Provenance: each value below was estimated by a machine-learned model emulating the named method, and none was calculated or measured. Some random noise has been added.

As for a Cr_Si-Cu_i pair in diamond cubic silicon, the binding energy (positive if they attract) (between neutral defects) with surrogate HSE06 comes out at 2.9 eV.
In surrogate r2SCAN, the energy of segregation (dopant at the optimal interface site minus dopant in the semiconductor) associated with phosphorus at a site normally held by Si at an interface site in the RhBi (relaxed from COD 9008914)/Si (100) stack (remark: an idealized interface) is about -1.11 eV.
Surrogate r2SCAN predicts the relaxed film-substrate work of separation for NiAl (110) on HfN (001) with an amount of hydrogen equivalent to 0.50 ML trapped beneath the film (remark: not checked against measurements) to be 1.1 J m-2.
We consider H on O's site next to Y on Si's site in α-quartz SiO2 (P3221), for which the surrogate HSE06 binding energy (positive if they attract) (between neutral defects) is 2.80 eV.
Modelling interstitial lithium held at a complex of one vacancy and two Sn on adjoining lattice sites in diamond-cubic germanium with surrogate HSE06, one finds that the sequential binding energy (energy with which the preformed neutral cluster holds one further neutral interstitial) is about 1.1 eV.
For the Mn_{Ge}–Cr_{i} pair in zincblende Si0.5Ge0.5 (long-range-ordered alloy), the binding energy for neutral pair from neutral constituents (energy released on pairing) at the surrogate HSE06 level of theory is about 2.44 eV.
We consider the TiN (001)/PtSi (011) stack with a sheet density of 1.0e15 sulfur atoms per cm² between the layers (remark: not checked against measurements), for which the surrogate r2SCAN film-substrate work of separation (including relaxation, with the impurity remaining on the surface where it is more stable) is 0.7 J m-2.
The surrogate r²SCAN+rVV10 prediction for the work of separation (relaxed separated slabs minus the joined interface, per unit area, with the impurity on its preferred side) of an interface holding 6.1e14 atoms/cm² of hydrogen between Al (111) and HfSi2 (111) (remark: this method has passed no lab check, and failed one on pairs that react) is about 1.4 J m-2.
The entry for CuZn (110) bonded to CoSi (110) with fluorine at an areal density of 9.2 nm^-2 in between (remark: not checked against measurements) records the surrogate r2SCAN work of separation (relaxed, with the impurity staying on whichever surface gives the lower energy) as about 0.1 J m-2.
With exchange and correlation described by surrogate HSE06, the pair binding energy (neutral pair from neutral constituents, energy released on pairing) for the complex formed by fluorine at an interstitial site and boron at an interstitial site in 3C-silicon carbide is about 1.8 eV.
The total association energy (energy released when the vacancy and all dopants come together, all species neutral) for the Bi3SV complex in diamond cubic Si (Fd-3m), according to surrogate HSE06, is 8.0 eV.
The binding energy E$_b$ (positive means attraction) for neutral defects that surrogate HSE06 assigns to the (Ru$_{Ge}$ + P$_{O}$) complex in tetragonal GeO$_2$ is 1.8 eV.
The binding energy of the complex for neutral pair from neutral constituents (energy cost of separating the pair) obtained with surrogate HSE06 for Al on a lattice site adjacent to Al on a lattice site in germanium (Ge) is about -0.13 eV.
Question: For a complex of molybdenum on a lattice site and the zirconium interstitial in α-Ge, what is the E_b (neutral pair from neutral constituents, isolated defects minus complex) in surrogate HSE06? Answer: about 2.25 eV.
We report the surrogate r2SCAN segregation energy (negative when the best interface site is more stable than a site inside the semiconductor) for a single zinc atom replacing Si at the interface that Si (110) forms with PdGa5 (remark: an idealized interface) as about -2.0 eV.
The table lists the surrogate r²SCAN+rVV10 relaxed separation work for the Co (0001)/PtCoO2 (01-12) boundary decorated with aluminum at an areal density of 5.8 nm^-2 (remark: this method has passed no lab check, and failed one on pairs that react) as 2.1 J m-2.
With the surrogate HSE06 functional, the association energy (neutral pair from neutral constituents, positive means attraction) for F on Ge's site next to Ru on Ge's site in diamond-cubic Ge (Fd-3m) works out to about 1.66 eV.
If surrogate HSE06 is used for the Sb–Sc complex (Sb_Si–Sc_Si) in Si (silicon), the resulting binding energy (positive if they attract) (between neutral defects) is 1.8 eV.
